Rough figures, taken from calculations and perturbed at random

{"compound": "4H-SiC", "space_group": "P63mc", "system": "Si on C's site next to interstitial O", "method": "approximate HSE06", "E(2+/0) - E_VBM [eV]": 1.92}
{"compound": "baddeleyite-type hafnia", "system": "substitutional S on the O site adjacent to substitutional Y on the Hf site (SO–YHf)", "method": "approximate HSE06", "remark": "a level of S_O–Y_Hf may be missing", "E(3+/+) - E_VBM [eV]": 1.2}
{"compound": "wurtzite aluminum nitride", "system": "substitutional Hf on the Al site adjacent to substitutional O on the N site (HfAl–ON)", "method": "approximate HSE06", "E(-/2-) - E_VBM [eV]": 5.29}
{"compound": "theta-aluminum oxide", "space_group": "C2/m", "system": "substitutional F on the O site adjacent to substitutional Mg on the Al site (FO–MgAl)", "method": "approximate HSE06", "E(+/0) - E_VBM [eV]": -0.22}
{"compound": "ordered Hf0.5Zr0.5O2", "space_group": "Pc", "system": "substitutional Al on the Zr site adjacent to substitutional C on the O site (AlZr–CO), ordered alloy", "method": "approximate HSE06", "remark": "the host may rearrange around Al_Zr–C_O(+5); Al_Zr–C_O(+5) may not be converged", "E(5+/3+) - E_VBM [eV]": 2.46}
{"compound": "alpha-quartz silicon dioxide", "system": "substitutional B on the Si site adjacent to substitutional Ge on the Si site (BSi–GeSi)", "method": "approximate HSE06", "E(+/0) - E_VBM [eV]": 0.16}
{"compound": "silicon-I", "system": "substitutional Au dopant adjacent to a substitutional Sb dopant (AuSi–SbSi)", "method": "approximate HSE06", "acceptor ionization energy (0/-) [eV]": 0.79}